| compound | symmetry | system | method | IP [eV] |
|---|---|---|---|---|
| Ba1 I8 Mg3 | P-1, No. 2 | (2-11) facet | ML-r²SCAN | 6.50 |
| Pa1 Si1 Te3 | R-3, No. 148 | (11-20) facet | ML-r2SCAN+rVV10 | 4.79 |
| As6 Cs6 O25 Sn2 Sr3 | C2/c, No. 15 | (110) facet | ML-r²SCAN | 5.10 |
| Cu1 Ga1 S1 Te1 | Cc, No. 9 | (010) facet | ML-r²SCAN | 5.18 |